# Values estimated by a neural network for known or invented materials (not simulated directly)

When the Ir3Ge7(110) [Im-3m]/NiO(100) [Fm-3m] interface is calculated with ML-r²SCAN+rVV10 with HSE06 band edges (remark: this method failed a lab check), the electron barrier is 2.49 eV. When the Co2B(110) [I4/mcm]/RbSmS2(0001) [R-3m] interface is calculated with ML-r²SCAN+rVV10 with HSE06 band edges (remark: this method failed a lab check; 4f levels left out), the electron barrier is 2.77 eV. We ran ML-r²SCAN+rVV10 with HSE06 band edges on the Ti(10-10) [P63/mmc]/AgCu2PS4(110) [Pmn21] interface (remark: this method failed a lab check) and found that its electron barrier is 1.69 eV. When the PrMg2(100) [Fd-3m]/K2Se3(010) [Cmc21] interface is calculated with ML-r²SCAN+rVV10 with HSE06 band edges (remark: this method failed a lab check; 4f levels left out), the electron barrier is 0.13 eV. We ran ML-r²SCAN+rVV10 with HSE06 band edges on P21/m HfTe3(001) on Pnma GeSe(100) (remark: this method failed a lab check) and found that its electron barrier is 1.29 eV. We ran ML-r²SCAN+rVV10 with HSE06 band edges on the YSi2(001) [I41/amd]/BaSi2O5(100) [Pnma] interface (remark: this method failed a lab check) and found that its electron barrier is 4.10 eV. When the NiSi(001) [Pnma]/YScO3(001) [Pnma] interface is calculated with ML-r²SCAN+rVV10 with HSE06 band edges (remark: this method failed a lab check), the electron barrier is 2.56 eV. We ran ML-r²SCAN+rVV10 with HSE06 band edges on the HfB2(11-20) [P6/mmm]/CaS(100) [Fm-3m] interface (remark: this method failed a lab check) and found that its electron barrier is 0.89 eV. We ran ML-r²SCAN+rVV10 with HSE06 band edges on the Co(0001) [P63/mmc]/SrGeO3(10-1) [C2/c] interface (remark: this method failed a lab check) and found that its electron barrier is 1.09 eV. We ran ML-r²SCAN+rVV10 with HSE06 band edges on the Au(111) [Fm-3m]/CdZnTe2(100) [P-4m2] [zincblende (110)] interface, fit 3 (remark: this method failed a lab check) and found that its electron barrier is 0.85 eV. When the Au(111) [Fm-3m]/InGaP2(112) [P-4m2] [zincblende (110)] interface is calculated with ML-r²SCAN+rVV10 with HSE06 band edges (remark: this method failed a lab check), the electron barrier is 0.99 eV. We ran ML-r²SCAN+rVV10 with HSE06 band edges on the Fe(110) [Im-3m]/YAlO3(100) [Pnma] interface (remark: this method failed a lab check) and found that its electron barrier is 2.81 eV. When the ZrRu(110) [Pm-3m]/BaSe3(100) [P-421m] interface, fit 3 is calculated with ML-r²SCAN+rVV10 with HSE06 band edges (remark: this method failed a lab check), the electron barrier is 1.08 eV. When the Nb3B4(001) [Immm]/SiGe(110) [F-43m] interface is calculated with ML-r²SCAN+rVV10 with HSE06 band edges (remark: this method failed a lab check), the electron barrier is 0.88 eV. We ran ML-r²SCAN+rVV10 with HSE06 band edges on the LiGa(110) [Fd-3m]/CuGaTe2(103) [I-42d] interface (remark: this method failed a lab check) and found that its electron barrier is 0.67 eV. When the YB4(100) [P4/mbm]/Rb2Te(111) [Fm-3m] interface is calculated with ML-r²SCAN+rVV10 with HSE06 band edges (remark: this method failed a lab check), the electron barrier is 0.43 eV. When Fm-3m HfN(100) on P42/mnm MgF2(100) is calculated with ML-r²SCAN+rVV10 with HSE06 band edges (remark: this method failed a lab check), the electron barrier is 1.52 eV. We ran ML-r²SCAN+rVV10 with HSE06 band edges on the Th(111) [Fm-3m]/TcP3(100) [Pnma] interface (remark: this method failed a lab check) and found that its electron barrier is 0.26 eV. When P4/mmm TiAlN2(001) [rock salt (100)] on Fm-3m SrCl2(111) is calculated with ML-r²SCAN+rVV10 with HSE06 band edges (remark: this method failed a lab check), the electron barrier is 0.72 eV. We ran ML-r²SCAN+rVV10 with HSE06 band edges on the Ti3AlC(110) [Pm-3m]/CuSbS2(001) [Pnma] interface (remark: this method failed a lab check) and found that its electron barrier is 0.66 eV. When the YSi2(001) [I41/amd]/Mg2Si(111) [Fm-3m] interface is calculated with ML-r²SCAN+rVV10 with HSE06 band edges (remark: this method failed a lab check), the electron barrier is 0.21 eV. We ran ML-r²SCAN+rVV10 with HSE06 band edges on the NbN(100) [Fm-3m]/GaN(110) [F-43m] interface (remark: this method failed a lab check) and found that its electron barrier is 0.82 eV. When the Mo(110) [Im-3m]/CaPtF6(01-12) [R-3] interface is calculated with ML-r²SCAN+rVV10 with HSE06 band edges (remark: this method failed a lab check), the electron barrier is 1.26 eV. When Fm-3m Co2FeAl(100) on Fd-3m MgAl2O4(100) is calculated with ML-r²SCAN+rVV10 with HSE06 band edges (remark: this method failed a lab check), the electron barrier is 3.27 eV. When the RuO2(100) [P42/mnm]/Na3P(10-10) [P63/mmc] interface, fit 3 is calculated with ML-r²SCAN+rVV10 with HSE06 band edges (remark: this method failed a lab check), the electron barrier is 0.55 eV. We ran ML-r²SCAN+rVV10 with HSE06 band edges on the YB2(11-20) [P6/mmm]/ThSiO4(100) [I41/amd] interface (remark: this method failed a lab check) and found that its electron barrier is 1.97 eV. When the Ti5Si3(10-10) [P63/mcm]/GaN(110) [F-43m] interface is calculated with ML-r²SCAN+rVV10 with HSE06 band edges (remark: this method failed a lab check), the electron barrier is 0.65 eV. We ran ML-r²SCAN+rVV10 with HSE06 band edges on the Nb(110) [Im-3m]/GaSe(0001) [P-6m2] interface (remark: this method failed a lab check) and found that its electron barrier is 1.21 eV. When the Sn(110) [I41/amd]/CaZrO3(100) [Pnma] interface is calculated with ML-r²SCAN+rVV10 with HSE06 band edges (remark: this method failed a lab check), the electron barrier is 1.67 eV. When the Pd(111) [Fm-3m]/Nd2O2Te(103) [I4/mmm] interface is calculated with ML-r²SCAN+rVV10 with HSE06 band edges (remark: this method failed a lab check; 4f levels left out), the electron barrier is 1.38 eV. When Fm-3m Al(100) on F-43m TiNiSn(100) is calculated with ML-r²SCAN+rVV10 with HSE06 band edges (remark: this method failed a lab check), the electron barrier is -0.01 eV. We ran ML-r²SCAN+rVV10 with HSE06 band edges on the LiPb(11-20) [R-3m]/Li2O(111) [Fm-3m] interface (remark: this method failed a lab check) and found that its electron barrier is 4.03 eV.